According to ML-r²SCAN, V5Ge3 [Cmmm] has a predicted band-gap energy of 0.00 eV.

At the ML-r2SCAN+rVV10 level, C14H6Eu2K2O18 [P-1] shows an effective mass of electrons of 24.9 m_0.

According to ML-r²SCAN, the (010) BaZnCd2 surface [#63] has a surface energy γ of 0.52 J/m2.

At the ML-r²SCAN level, the (103) surface of Ti5CoZn4 [P4/mmm] shows a surface energy γ of 2.01 J/m2.

According to ML-HSE06, the (100) BaCuScSeTe2 surface [#63] (from the bulk band edges) has an ionization potential (IP) of 4.29 eV.

At the ML-HSE06 with spin–orbit coupling level, the Hg0.125Zn0.8125Mg0.0625Se/GaAs heterojunction, pseudomorphic on In0.125Al0.875P(001) (remark: this method failed a lab check) shows a CBO (GaAs relative to Hg0.125Zn0.8125Mg0.0625Se) of 0.26 eV.

According to ML-r2SCAN+rVV10 with HSE06 band edges, P6/mmm TiB2(0001) on P4/nmm AgLaOS(001) (remark: this method failed a lab check) has an n-type Schottky barrier of 0.96 eV.

According to an ML model of a dielectric-dependent hybrid with spin–orbit coupling, the Y0.5Bi0.5ScO3/AgTa0.5Sb0.5O3 heterojunction, pseudomorphic on K0.5Ag0.5NbO3(001) (remark: this method failed a lab check) has a CBO (AgTa0.5Sb0.5O3 relative to Y0.5Bi0.5ScO3) of -1.10 eV.